crystal  space group  system  theory  remark  result
β-CsCoO2  -  -  ML-r2SCAN+U and HSE06  -  high-frequency dielectric constant 3.80
monoclinic Hg2MgS3  Cc, no. 9  magnesium–mercury anti-site defect pair, charge: 0  ML-r2SCAN+rVV10  -  energy required to interchange two atoms on nearby lattice sites 0.01 eV
SrTl2S4  P-3m1  -  ML-HSE06 with spin-orbit coupling where it matters, averaged at 300 K  -  HSE06 mean hole effective mass mh* 1.51 m₀
crystalline Tc/Al2O3 stack, interfacial oxygen 2 nm⁻²  -  -  ML-DFT-r2SCAN  a learned potential made the glass  ideal work of separation with unrelaxed surfaces 1.72 J m⁻²
trigonal Ba3NiGe2O8  P-3m1, no. 164  -  ML-r2SCAN+U  -  electron effective mass m* 8.3 m₀
tetragonal Li2HgGeSe4  I-42m, no. 121  -  ML-HSEsol  without LO-TO splitting  maximum zone-center phonon frequency (no LO-TO splitting) 363 cm^-1
ErPt2 deposited on InAs (001)  -  -  ML-r2SCAN with HSE06 band edges  this method failed a lab check; 4f levels left out  n-type barrier height -0.53 eV
rhombohedral Ca4N2ClF  R-3m, no. 166  -  ML-PBE0  -  E_f -1.91 eV atom⁻¹
monoclinic Ca2VO2F5  C2/c, no. 15  -  ML-DFT-r2SCAN  -  electron effective mass m* 17.6 m₀
orthorhombic CaAu2Ge  Pnma, no. 62  (031) face  an ML model of the study of adsorption in HSE06 (starting from r2SCAN+rVV10's structures)  -  O adsorption energy (HSE06) -0.19 eV
a-Si14.6Ti12.1Sc4.5Al3.5O65.3  -  -  an ML model of a learned potential  -  ρ_mass 3.01 g/cm^3
triclinic CaSc3N6O8  P-1, no. 2  O monovacancy (V_O)  ML-r2SCAN+rVV10 with HSE06 band edges  further charges may be stable  acceptor ionization energy (0/−1) 2.25 eV
monoclinic TeRh2Si2  P2_1/c, no. 14  -  ML-DFT-r2SCAN  -  incompressibility 143 GPa
tetragonal AgInS2 (110)/orthorhombic AlGaN2 (100) [wurtzite (11-20)]  -  -  ML-r2SCAN+rVV10 with HSE06 band edges  -  valence band offset ΔEv (positive if lower in AlGaN2) 1.02 eV
SrMgF4  P21/c  -  ML-DFT-HSE06  -  estimated energy gap 9.23 eV
1L-MoSSe (S side down) in contact with Cu3Au (111)  -  -  ML-r2SCAN+rVV10 with HSE06 band edges  this method failed a lab check  n-type barrier height 0.39 eV
cubic V3Ir  Pm-3n, no. 223  (110) face  ML-DFT-PBEsol  -  surface energy γ 3.54 J m⁻²
In0.6875Ga0.3125As0.8125P0.1875/InSb0.125As0.875 heterojunction grown on InP(001)  -  -  ML-HSE06+SOC  this method failed a lab check  conduction band offset ΔEc (positive if lower in In0.6875Ga0.3125As0.8125P0.1875) -0.15 eV
hexagonal Re (10-10) on a NiAs2 (100) [Pa-3] substrate  -  -  ML-r2SCAN+rVV10 with HSE06 band edges  this method failed a lab check  n-type barrier height 0.32 eV
HoRh4Sn2  Pnma  (102) surface  ML-DFT-r2SCAN  -  workfunction 4.13 eV
Cs2SnTe5  I4/mcm  (100) surface, from the bulk band edges  ML-r2SCAN+rVV10  -  ionization potential (IP) 4.81 eV
monoclinic ZrGe2O6  P2_1/c, no. 14  -  ML-DFT-r2SCAN  -  high-frequency dielectric constant 3.69
a-GeSbS (atomic ratio Ge:Sb:S = 37:55:8)  -  -  ML-r2SCAN+rVV10  a learned potential made the glass  mass density ρm 5.62 g/cm^3
InAlAs2 covered by La0.7Nb0.3O1.8  -  -  ML-r2SCAN with hybrid band edges  a learned potential made the glass; this method failed a lab check  conduction band offset ΔEc (positive if lower in InAlAs2) 1.58 eV